{"compound": "hexagonal AlN(0001)B with a zinc-blende ZnTe(111)B overlayer, lattice match 2", "method": "ML-r2SCAN+rVV10", "remark": "this method failed a lab check", "work of separation [J/m²]": 2.30}
{"compound": "Cmcm LaRh(010) on Cmcm AgCuS(010)", "method": "ML-r2SCAN+rVV10", "remark": "this method failed a lab check", "work of separation [J/m²]": 1.90}
{"compound": "Cmce Bi2TeO6(010) on P3221 SiO2(10-10)", "method": "ML-r2SCAN+rVV10", "remark": "this method failed a lab check", "work of separation [J/m²]": 3.39}
{"compound": "rhombohedral NaErS₂(101̄4) with a hexagonal Be(0001) overlayer", "method": "ML-r2SCAN+rVV10", "remark": "this method failed a lab check", "work of separation [J/m²]": 0.64}
{"compound": "monoclinic AlNbO₄(001) with a NiAs-type RhTe(101̄1) overlayer", "method": "ML-r2SCAN+rVV10", "remark": "this method failed a lab check", "work of separation [J/m²]": 0.45}
{"compound": "tetragonal Si₃Ge(112) [diamond structure (110)] with a hexagonal NbN(101̄0) overlayer", "method": "ML-r2SCAN+rVV10", "remark": "this method failed a lab check", "work of separation [J/m²]": 1.55}
{"compound": "cubic BeS(110) with a hexagonal V₂AlC(0001) overlayer, lattice match 2", "method": "ML-r2SCAN+rVV10", "remark": "this method failed a lab check", "work of separation [J/m²]": 2.23}
{"compound": "ferroelectric orthorhombic ZrO₂(100) with a tetragonal ZrAl₃(001) overlayer", "method": "ML-r2SCAN+rVV10", "remark": "this method failed a lab check", "work of separation [J/m²]": 1.95}
{"compound": "orthorhombic PtSi(101) with a trigonal Pr₂O₂S(0001) overlayer", "method": "ML-r2SCAN+rVV10", "remark": "this method failed a lab check", "work of separation [J/m²]": 1.26}
{"compound": "cubic BaSe(100) with a TiO₂(100) [P4₂/mnm] overlayer", "method": "ML-r2SCAN+rVV10", "remark": "this method failed a lab check", "work of separation [J/m²]": 0.51}
{"compound": "P63mc ZnS(10-10) on P42/mnm MgF2(100), fit 2", "method": "ML-r2SCAN+rVV10", "remark": "this method failed a lab check", "work of separation [J/m²]": 0.35}
{"compound": "tetragonal SnO₂(101) with a trigonal AgScSe₂(0001) overlayer", "method": "ML-r2SCAN+rVV10", "remark": "this method failed a lab check", "work of separation [J/m²]": 0.85}
{"compound": "cubic PbS(110) with a cubic TiN(100) overlayer", "method": "ML-r2SCAN+rVV10", "remark": "this method failed a lab check", "work of separation [J/m²]": 0.75}
{"compound": "cubic CdS(100) with a tetragonal AgLaOS(001) overlayer, lattice match 2", "method": "ML-r2SCAN+rVV10", "remark": "this method failed a lab check", "work of separation [J/m²]": 1.34}
{"compound": "cubic AlP(110) with a cubic HfW₂(100) overlayer", "method": "ML-r2SCAN+rVV10", "remark": "this method failed a lab check", "work of separation [J/m²]": 3.36}
{"compound": "trigonal CaMg₂As₂(101̄1) with a cubic Sc₃InN(111) overlayer", "method": "ML-r2SCAN+rVV10", "remark": "this method failed a lab check", "work of separation [J/m²]": 1.25}